Surrogate-model predictions

P-62m CaAgAs(10-10) on R-3m Bi2Se3(0001) was studied in ML-predicted r2SCAN+rVV10, where its interface separation energy equals 0.7 J/m^2.

Within ML-predicted r2SCAN+rVV10, P42/mnm IrO2(101) on Pnma PtSi(100) is found to have an interface separation energy of 2.9 J/m^2.

Within ML-predicted r2SCAN+rVV10, Im-3m W(111) on F-43m SiC(110) (remark: this method failed a lab check: work of separation) is found to have an interface separation energy of 3.8 J/m^2.

tantalum monoboride (010) [Cmcm]/Nb2Se3(10-1) [P21/m] was studied in ML-predicted r2SCAN+rVV10, where its interface separation energy equals 2.5 J/m^2.